Estimates from a network trained on simulations.

crystal, space group, system, theory, remark, result
BeYLuSe4, C2221, -, ML-HSE06 hybrid DFT, -, clamped-ion dielectric permittivity ε(∞) 6.60
PbTiO3/SrZrO3 heterojunction on a (001) SrTiO3 substrate, -, -, an ML model of a dielectric-dependent hybrid+SOC, this method failed a lab check, band offset CBM(second layer) − CBM(first layer) 1.97 eV
"amorphous cobalt-yttrium-gallium-boron (40 at.% Co, 21 at.% Y, 10 at.% Ga and 29 at.% B)", -, -, ML-r2SCAN meta-GGA, a learned potential made the glass, energy of formation ΔE_f -0.20 eV/atom
β-AlIn0.5Ga0.5O3/β-Al0.5In0.25Ga1.25O3 on β-Al0.5Ga1.5O3(−201), -, -, an ML model of a dielectric-dependent hybrid+SOC, this method failed a lab check, band offset CBM(second layer) − CBM(first layer) 0.01 eV
CrRh3Sb2(VO4)6, P1, -, ML-HSE06 hybrid DFT, -, predicted band gap 1.78 eV
β-Al0.75Ga1.25O3/β-Al1.25In0.25Ga0.5O3 on β-AlGaO3(001), -, -, an ML model of a dielectric-dependent hybrid+SOC, this method failed a lab check, band offset CBM(second layer) − CBM(first layer) -0.05 eV
La10Zr5Mn4Ga4Rh, Amm2, -, ML-r2SCAN meta-GGA, -, formation enthalpy -0.26 eV/atom
ZrPd5Sb, P4/mmm, (101) slab, ML-r2SCAN meta-GGA, -, electron work function 4.38 eV
Cs2Lu2BeZnTe6, P-1, -, ML-G0W0 with spin-orbit coupling, -, predicted band gap 2.53 eV
NbRh3 on diamond (110), -, -, ML-r2SCAN meta-GGA, -, areal energy density of the interface 4.29 J m⁻²
"Fm-3m Na2O(111) on R-3m Th3N4(0001), fit 2", -, -, ML-r2SCAN+rVV10 with HSE06 band edges, -, band offset VBM(film) − VBM(substrate) -1.24 eV
cubic SrPd2 (111)/orthorhombic Ca2Ge (100) stack, -, -, ML-r2SCAN+rVV10, this method failed a lab check, W_sep 1.66 J m⁻²
Sr2MnSbO6, P21/m, -, ML-r2SCAN+U and HSE06, -, ε_s 18.5
LaSc0.5In0.5O3/Ba0.5Pb0.5Zr0.75Ge0.25O3 heterojunction on a (001) SrTiO3 substrate, -, -, an ML model of a dielectric-dependent hybrid+SOC, this method failed a lab check, band offset VBM(first layer) − VBM(second layer) -0.58 eV
BaTi0.5Ge0.5O3/YScO3 heterojunction on a (001) SrTiO3 substrate, -, -, an ML model of a dielectric-dependent hybrid+SOC, this method failed a lab check, band offset VBM(first layer) − VBM(second layer) 0.04 eV
ZnSe, P63mc, Ni_{Zn}, ML-r2SCAN with HSE06 band edges, further charges may be stable, transition level ε(+1/0) measured from the VBM 0.21 eV
Mg3Cu4Ge4, Immm, -, ML-r2SCAN meta-GGA, -, predicted band gap 0.00 eV
cubic NdSb (100)/orthorhombic YAlO3 (001), -, -, ML-r2SCAN+rVV10 with HSE06 band edges, this method failed a lab check; 4f levels left out, φ_Bn 3.31 eV
Rb2As3, Fmmm, "neutral v_{As}, As-rich", ML-r2SCAN meta-GGA, -, formation energy 1.13 eV
Ni12P7, P4/mmm, -, ML-r2SCAN meta-GGA, -, bulk modulus B_0 194 GPa
ScAl8Zn4, I4/mmm, -, ML-r2SCAN meta-GGA, -, plasma frequency ω_p 5.72 eV
BaN2F2, C2/m, -, ML-r2SCAN+rVV10, -, valence-band hole effective mass 12.7 mₑ
KAg2SbS4, P3221, -, ML-r2SCAN and r2SCAN+rVV10, -, ε_s 9.7
HfPtIr2, P4/mmm, -, ML-r2SCAN meta-GGA, -, formation enthalpy -0.94 eV/atom